Estimated by a model fitted to DFT

We ran ML-predicted HSE06 on fluorine on the oxygen site paired with oxygen replacing a gallium atom in beta-Ga2O3 [C2/m] and found that its neutral complex dissociation energy is 2.94 eV.